Estimated by a model fitted to DFT

compound; space group; case; method; remark; result
corundum (alumina); -; Nb–O complex (Nb_Al–O_i); ML-estimated hybrid DFT (HSE06); shallow levels aren't counted; (2+/0) level relative to the valence band maximum 2.81 eV
tungstenite (tungsten disulfide); P6_3/mmc; Al–Ta complex (Al_W–Ta_W); surrogate hybrid DFT (HSE06); shallow levels aren't counted; (-/2-) level relative to the valence band maximum 0.35 eV
HfSiO4; I41/amd; Al on Hf's site next to a vacancy of Si; surrogate hybrid DFT (HSE06); shallow levels aren't counted; (-/2-) level relative to the valence band maximum 2.61 eV
α-quartz silica; P3_221; Al–Ga complex (Al_Si–Ga_O); ML-predicted hybrid DFT (HSE06); shallow levels aren't counted; (3+/2+) level relative to the valence band maximum 1.04 eV
β-silicon nitride; -; Hf–In complex (Hf_Si–In_Si); estimated hybrid DFT (HSE06); shallow levels aren't counted; (2-/3-) level relative to the valence band maximum 5.33 eV
cubic diamond (carbon); -; Co–Ni complex (Co_i–Ni_i); ML-hybrid DFT (HSE06); shallow levels aren't counted; (2+/+) level relative to the valence band maximum 0.67 eV
wurtzite AlN; P63mc; Zn on Al's site next to interstitial N; ML-hybrid DFT (HSE06); shallow levels aren't counted; (+/0) level relative to the valence band maximum 1.23 eV
diamond-cubic Ge; Fd-3m; P on Ge's site next to Te on Ge's site; ML-predicted hybrid DFT (HSE06); shallow levels aren't counted; (2+/+) level relative to the valence band maximum 0.15 eV